Na3AsTe4(2 1 1) surface (I-42m, No. 121) / ML-r2SCAN / specific surface energy 0.19 J m-2
Na9Li3V4O16(0 1 1) surface (Pm, No. 6) / ML-r2SCAN / specific surface energy 0.48 J m-2
Ca(OH)I(2 0 1) surface (Pnma, No. 62) / ML-r2SCAN / specific surface energy 0.28 J m-2
Zr8Si4O3(0 1 0) surface (C2/m, No. 12) / ML-PBEsol / specific surface energy 1.68 J m-2
ZrHf3Be4Ge4(11-28) surface (P-3m1, No. 164) / ML-PBEsol / specific surface energy 1.96 J m-2
MnCrS4(1 4 1) surface (Pm, No. 6) / ML-r2SCAN / specific surface energy 0.36 J m-2
Ni4S(0 0 1) surface (P-42_1c, No. 114) / ML-r2SCAN / specific surface energy 1.43 J m-2
Zn3SeS2(0 1 0) surface (Cc, No. 9) / ML-r2SCAN+rVV10 / specific surface energy 0.61 J m-2
Zr4Pb3C2(11-20) surface (P3m1, No. 156) / ML-r2SCAN / specific surface energy 1.36 J m-2
NaTlAs4O12(1 0 0) surface (C2/m, No. 12) / ML-r2SCAN / specific surface energy 0.59 J m-2
S5FeO8(2 1 0) surface (F-43m, No. 216) / ML-r2SCAN+U+rVV10 / specific surface energy 0.25 J m-2
Sc2WN4(0001) surface (R-3, No. 148) / ML-r2SCAN / specific surface energy 1.44 J m-2
Mn3Au13(0 0 1) surface (Amm2, No. 38) / ML-r2SCAN / specific surface energy 1.04 J m-2
Mg2Fe2Ti2VO4(AsO4)5 (P1), (2-11) surface / ML-r2SCAN+U / specific surface energy 0.70 J m-2
YHf2Ti2BeGa8(3-1-21) surface (P31m, No. 157) / ML-r2SCAN / specific surface energy 1.53 J m-2
Pb2AcIClF5(1 3 -1) surface (C2, No. 5) / ML-r2SCAN+rVV10 / specific surface energy 0.47 J m-2
BiGa2Se3(0 1 0) surface (Immm, No. 71) / ML-r2SCAN+rVV10 / specific surface energy 0.28 J m-2
Ca8Al3(1 0 0) surface (P-1, No. 2) / ML-r2SCAN / specific surface energy 0.64 J m-2
La4AsSe3 (I4/mmm), (100) surface / ML-r2SCAN+rVV10 / specific surface energy 0.74 J m-2
ZrSnS3 (Pnma), (001) surface / ML-r2SCAN+rVV10 / specific surface energy 0.22 J m-2
CrRe2N2 (Pbcm), (010) surface / ML-PBEsol / specific surface energy 2.47 J m-2
Ca2La3Ta5Nb3 (P4/mmm), (001) surface / ML-r2SCAN+rVV10 / specific surface energy 0.56 J m-2
Ga3Mo4W2Au3O24(2 0 1) surface (P-1, No. 2) / ML-r2SCAN / specific surface energy 0.39 J m-2
ErGaO3(3 0 -1) surface (C2/c, No. 15) / ML-r2SCAN / specific surface energy 1.26 J m-2